* La2Ti3O9 (P3): ML-r²SCAN static dielectric constant 78
* Li3SbO4 (P2/c, monoclinic), Rh incorporated on the Li sublattice: ML-r2SCAN with HSE06 band edges (remark: further charges may be stable) transition level above valence band (+1/0) 3.61 eV
* orthorhombic PdSe2(001) on top of rhombohedral Ga2O3(0001): ML-r2SCAN+rVV10 (remark: this method failed a lab check) work of separation 0.56 J/m²
* Zr3NiPt2 (Cmcm, orthorhombic): ML-GGA-PBEsol shear modulus 50 GPa
* Ca3Zn2Ag3Pt (P-1, triclinic): ML-r²SCAN plasma frequency 4.10 eV
* two-layer Zr2SiAsTe2: ML-r2SCAN+rVV10 (remark: this method failed a lab check) work of separation 0.412 J/m²
* NbNiCo2 (P4/mmm, tetragonal): ML-r²SCAN formation energy -0.09 eV per atom
* V2CuNi2O6 (P-1): ML-r2SCAN+U bulk modulus 152 GPa
* Pb(111) on B2O3(01−11) (trigonal boria structure): ML-r2SCAN+rVV10 with HSE06 band edges electron barrier 2.64 eV
* Na8CeO6 (R-3, rhombohedral): ML-GGA-PBEsol bulk modulus 52 GPa
* Gd3WO6(BO3) (P3112, trigonal): ML-r²SCAN hole mass 5.9 m_e
* Y2CoZrN4 (Pmmm, orthorhombic): ML-r²SCAN estimated band gap 0.00 eV
* Cu2CdSiS4 (Pc, monoclinic): ML-r2SCAN and HSE06 electronic permittivity 5.93
* a-S0.6Ga0.3Se0.1: ML-r2SCAN+D3 (remark: a learned potential made the glass) estimated gap without tail states 1.95 eV
* Y3SmO6 (R-3), O migration by the vacancy mechanism, charge: -2, path: the easiest: ML-r2SCAN on a learned potential's paths migration barrier 0.90 eV
* YSi2 (P6/mmm, hexagonal): ML-r²SCAN mean linear thermal expansion at 300 K 20.3 ppm/K
* Co(0001) on a C-ended tungsten carbide-type MoC(0001) substrate: ML-r2SCAN+rVV10 (remark: this method failed a lab check) work of separation 5.95 J/m²
* Ba8AuSn2 (C2/m, monoclinic), (10-1) surface plane: ML-r²SCAN surface energy 0.37 J/m²
* WC-type MoP(10-11) on cubic BAs(110): ML-r2SCAN+rVV10 with HSE06 band edges (remark: this method failed a lab check) electron barrier 1.33 eV
* tetragonal BaWO4(001)/tetragonal BiOF(001): ML-r2SCAN+rVV10 with HSE06 band edges valence offset (film less substrate) -0.46 eV
* orthorhombic LaYO3(100) on top of tetragonal PbTiO3(100): ML-r2SCAN+rVV10 (remark: this method failed a lab check) work of separation 2.03 J/m²
* Cs3Ag3Bi2 (C2/m), temperature: 300: ML-r²SCAN mean lattice thermal conductivity with one isotope of each element at 300 K by the Boltzmann equation in r2SCAN 0.322 W/(m K)
* Ca3Zr9C2O10 (P-3m1, trigonal): ML-r²SCAN shear modulus 111 GPa
* NdMg15In7Fe5Pd9 (Imm2, orthorhombic): ML-r²SCAN bulk modulus 81 GPa